Estimated by a model fitted to DFT

ML-HSE predicts that interstitial Mn next to interstitial N in zinc-blende ZnS (F-43m) has a pair binding energy for (Mn_i–N_i)^{+} formed from Mn_i^{+} + N_i^{0} (isolated defects minus complex) of 1.58 eV.
ML-HSE gives a pair made of strontium substituting for tin and beryllium in an interstitial position in tetragonal rutile tin dioxide a pair binding energy for EF at the VBM (isolated defects minus complex) of 0.3 eV.
ML-HSE gives a pair made of calcium substituting for zirconium and a vacant zirconium site in monoclinic zirconium dioxide (P21/c, #14) a pair binding energy for (Ca_Zr–Va_Zr)^{2-} formed from Ca_Zr^{2-} + Va_Zr^{0} (isolated defects minus complex) of 0.68 eV.
ML-estimated HSE predicts that S on F's site next to interstitial vanadium (V, which isn't a vacancy) in CaF2 (Fm-3m) has a pair binding energy for (S_F–vanadium_i)^{2+} formed from S_F^{0} + vanadium_i^{2+} (isolated defects minus complex) of 0.9 eV.